Estimated by a model fitted to DFT

Within ML-predicted DFT-HSE06, a Fe_{In}-S_{O} pair in bixbyite indium oxide (space group Ia-3) (remark: shallow levels aren't counted) is found to have a charge-state transition level (0/−) under the CBM of 0.29 eV.
An Al_{Hf}-Si_{Zr} pair in monoclinic HZO (space group Pc) (alloy with ordered site occupancy) was studied in surrogate DFT-HSE06 (remark: shallow levels aren't counted), where its charge-state transition level (−/3−) under the CBM equals 0.32 eV.
An Al_{Y}-C_{O} pair in cubic yttrium oxide (space group Ia-3) was studied in ML-DFT-HSE06 (remark: shallow levels aren't counted), where its donor ionization energy (+/0) equals 2.15 eV.
An Al_{Hf}-v_{Hf} pair in monoclinic hafnium oxide (space group P21/c) was studied in surrogate DFT-HSE06 (remark: shallow levels aren't counted), where its charge-state transition level (3−/5−) under the CBM equals 3.23 eV.
A Cu_{Ga}-Nb_{Ga} pair in ZB gallium arsenide was studied in ML-estimated DFT-HSE06 (remark: shallow levels aren't counted), where its donor ionization energy (+/0) equals 1.24 eV.
Nb on Ga's site next to a vacancy of N in wurtzite GaN (space group P63mc) was studied in ML-DFT-HSE06 (remark: shallow levels aren't counted), where its charge-state transition level (2+/+) under the CBM equals 1.57 eV.
A Te_{Si}-H_{i} pair in 4H-silicon carbide was studied in ML-estimated DFT-HSE06 (remark: shallow levels aren't counted), where its charge-state transition level (+/−) under the CBM equals 0.32 eV.
Be on Ga's site next to interstitial O in beta-Ga2O3 (space group C2/m) was studied in ML-predicted DFT-HSE06 (remark: shallow levels aren't counted), where its donor ionization energy (+/0) equals 3.16 eV.
An Al_{N}-B_{Al} pair in 2H-aluminum nitride was studied in estimated DFT-HSE06 (remark: shallow levels aren't counted), where its charge-state transition level (4+/2+) under the CBM equals 3.7 eV.
Within ML-predicted DFT-HSE06, a B_{Si}-Li_{Si} pair in sinoite (disilicon dinitride oxide) (remark: shallow levels aren't counted) is found to have a charge-state transition level (3−/4−) under the CBM of 2.44 eV.